Estimates, from a fitted model

# ML-estimated elastic constant C11 [GPa]; ML-estimated highest optical phonon frequency [cm⁻¹]; ML-estimated Young modulus [GPa]; ML-estimated bulk modulus [GPa]; ML-estimated thermal conductivity [W/(m K)]
Fe2.925Ca0.081Mg0.069Al1.9Si0.9Ge2.1O12 295 941 216 180 3.38
Na2B4Pt3O10 151 1291 81 70 5.9
Ba3MgGe2 50 220 39.7 30 0.84
Ti0.17Mn0.83 176 326 190 120 9.7
CrIn3S6 (R-3) 103 367 77 67 1.30
K2Ba2EuSnF13 74 531 54 44 1.36
SnCl4 15.8 402 11.8 8 1.25
F2 6.3 1108 8.9 4.0 2.33
La2Tc2O7 270 729 183 160 3.49
Rb4CoGa12 65 266 53 35 8.3
HoNb2 137 219 66 100 13.6
TeSiGa2 89 417 83 60 8.7
Mo5GeC2 434 639 327 280 15.9
ordered In0.25Ga0.75As 105 263 98 69 10.4
AlMnPt2 228 271 163 190 39.9
CsSi2Br9 14.2 473 11.2 9 0.478